Predictions of a model fitted to DFT

ML-r2SCAN on a learned potential's paths predicts that samarium hopping between interstitial positions in O$_6$Sm$_3$Y [#148] (ion charge: 3, path: the easiest) has an activation energy for migration of 1.38 eV. ML-r2SCAN on a learned potential's paths predicts that N migration by the vacancy mechanism in MnCo2InN [P4/mmm] (path: the easiest) has an activation energy for migration of 2.59 eV. ML-r2SCAN on a learned potential's paths predicts that migration of the nitrogen vacancy in N$_2$ScZn [#123] (path: the easiest) has an activation energy for migration of 1.04 eV. ML-HSE06 on a learned potential's paths predicts that migration of the oxygen vacancy in GeIrO [#198] (ion charge: -2, path: the easiest) has an activation energy for migration of 1.81 eV. ML-r2SCAN on a learned potential's paths predicts that migration of the scandium vacancy in O$_6$Sc$_2$Te [#136] (ion charge: 3, path: the easiest) has an activation energy for migration of 2.39 eV. ML-HSE06 on a learned potential's paths predicts that migration of the zinc vacancy in CO$_2$Zn [#33] (ion charge: 2, path: the easiest) has an activation energy for migration of 0.58 eV. ML-HSE06 on a learned potential's paths gives germanium hopping between interstitial positions in AlCaGeNaO$_5$ [#12] (ion charge: 2, path: the easiest) an activation energy for migration of 0.65 eV. ML-r2SCAN on a learned potential's paths predicts that migration of the nitrogen vacancy in C$_2$CaN$_2$O$_2$ [#161] (ion charge: 2, path: the easiest) has an activation energy for migration of 1.07 eV. ML-HSE06 on a learned potential's paths gives migration of the strontium vacancy in O$_4$SiSr$_2$ [#227] (ion charge: 2, path: the easiest) an activation energy for migration of 0.90 eV. ML-r2SCAN on a learned potential's paths gives Zn migration by the vacancy mechanism in ZnGe2O5 [P-1] (charge: 2, path: the easiest) an activation energy for migration of 1.84 eV. ML-r2SCAN on a learned potential's paths gives copper hopping between interstitial positions in Cu$_2$NbSb [#194] (path: the easiest) an activation energy for migration of 0.44 eV. ML-r2SCAN on a learned potential's paths predicts that O migration by the vacancy mechanism in NpOF4 [I4/m] (charge: 3, path: the easiest) has an activation energy for migration of 1.04 eV. ML-r2SCAN on a learned potential's paths gives migration of the silver vacancy in Ag$_4$Ge$_2$In$_3$LaO$_{12}$ [#12] (ion charge: 2, path: the easiest) an activation energy for migration of 0.65 eV. ML-HSE06 on a learned potential's paths gives migration of the strontium vacancy in Ba$_2$O$_6$SrW [#14] (ion charge: 2, path: the easiest) an activation energy for migration of 1.78 eV. ML-r2SCAN on a learned potential's paths predicts that Ca migration by the vacancy mechanism in CaAl2O4 [P21/m] (charge: 2, path: the easiest) has an activation energy for migration of 1.42 eV. ML-r2SCAN on a learned potential's paths predicts that migration of the yttrium vacancy in Si$_2$Y$_3$ [#127] (path: the easiest) has an activation energy for migration of 1.22 eV. ML-r2SCAN on a learned potential's paths gives migration of the copper vacancy in Cu$_3$IrLa [#63] (path: the easiest) an activation energy for migration of 0.74 eV. ML-r2SCAN on a learned potential's paths predicts that vanadium hopping between interstitial positions in Au$_2$V$_3$ [#139] (path: the easiest) has an activation energy for migration of 0.40 eV. ML-r2SCAN+rVV10 on a learned potential's paths predicts that Zn migration by the interstitial mechanism in Zn4TeSe3 [Immm] (charge: 2, path: the easiest) has an activation energy for migration of 0.40 eV. ML-r2SCAN on a learned potential's paths gives migration of the vanadium vacancy in GaV$_3$ [#221] (path: the easiest) an activation energy for migration of 0.85 eV. ML-r2SCAN+rVV10 on a learned potential's paths gives scandium hopping between interstitial positions in ScSe [#194] (path: the easiest) an activation energy for migration of 1.03 eV. ML-HSE06 on a learned potential's paths gives migration of the silver vacancy in AgCa$_2$GaSe$_4$ [#31] (ion charge: 1, path: the easiest) an activation energy for migration of 0.67 eV. ML-r2SCAN on a learned potential's paths gives migration of the zinc vacancy in SeZn [#216] (ion charge: 2, path: the easiest) an activation energy for migration of 1.23 eV. ML-r2SCAN on a learned potential's paths predicts that migration of the yttrium vacancy in MoO$_6$Y$_2$ [#14] (ion charge: 3, path: the easiest) has an activation energy for migration of 1.82 eV. ML-r2SCAN on a learned potential's paths predicts that arsenic hopping between interstitial positions in As$_3$ScSe$_6$ [#15] (ion charge: 1, path: the easiest) has an activation energy for migration of 0.60 eV. ML-r2SCAN+U on a learned potential's paths gives migration of the barium vacancy in Ba$_3$CaO$_{10}$Ru$_3$ [#1] (ion charge: 2, path: the easiest) an activation energy for migration of 2.03 eV. ML-r2SCAN+rVV10 on a learned potential's paths predicts that migration of the silver vacancy in AgLa [#164] (path: the easiest) has an activation energy for migration of 0.56 eV. ML-r2SCAN+rVV10 on a learned potential's paths predicts that Al migration by the interstitial mechanism in Al4SbP3 [P-43m] (charge: 3, path: the easiest) has an activation energy for migration of 0.93 eV. ML-r2SCAN on a learned potential's paths gives migration of the carbon vacancy in Ag(C$_6$H$_6$)(ClO$_4$) [#63] (ion charge: 3, path: the easiest) an activation energy for migration of 0.93 eV. ML-r2SCAN+rVV10 on a learned potential's paths gives Cu migration by the vacancy mechanism in Cu2InGaTe4 [I-42m] (charge: 1, path: the easiest) an activation energy for migration of 1.02 eV. ML-r2SCAN on a learned potential's paths gives cesium hopping between interstitial positions in As$_7$Cs$_3$In$_2$Mg$_4$Zn$_2$ [#8] (ion charge: 3, path: the easiest) an activation energy for migration of 0.39 eV. ML-r2SCAN+U on a learned potential's paths predicts that migration of the oxygen vacancy in Li$_3$O$_4$P [#215] (ion charge: -2, path: the easiest) has an activation energy for migration of 1.06 eV.